Estimated by a model fitted to DFT

With ML-predicted HSE06, we obtain for B replacing Zr next to a Be interstitial in monoclinic zirconia an association energy for (B_Zr–Be_i)^{-2} from B_Zr^{-2} + Be_i^{0} (positive means attraction) of 2.09 eV.
With estimated HSE06, we obtain for Se replacing O next to Si replacing Hf in polar orthorhombic hafnium oxide (Pca21, #29) an association energy for (Se_O–Si_Hf)^{+6} from Se_O^{+4} + Si_Hf^{+1} + h⁺ (positive means attraction) of 3.14 eV.
Calculations on diffusion of the Ag_Ni-V_Ni complex in orthorhombic nickel monosilicide with surrogate r²SCAN yield a migration barrier of 2.44 eV.
With ML-HSE06, we obtain for Ca replacing Mg next to a H interstitial in rocksalt magnesium oxide an association energy for Fermi level at the valence band maximum (positive means attraction) of 0.07 eV.
Calculations on Ag migration by the vacancy mechanism in TiO2 (I41/amd) (anatase, on Ti's site, paired with a vacancy of Ti, charge -6) with ML-estimated r²SCAN yield a migration barrier of 2.05 eV.
Calculations on Ga migration by the interstitial mechanism in BeO (P63mc) (wurtzite, charge -1) with ML-predicted r²SCAN yield a migration barrier of 0.96 eV.
With ML-predicted HSE06, we obtain for Pt at a substitutional site next to a Cr interstitial in diamond cubic silicon (Fd-3m, #227) an association energy for neutral pair from neutral constituents (positive means attraction) of 1.62 eV.
With surrogate HSE06, we obtain for Be replacing Cd next to P replacing Te in sphalerite-type cadmium telluride an association energy for (Be_Cd–P_Te)^{-1} from Be_Cd^{0} + P_Te^{-1} (positive means attraction) of -0.05 eV.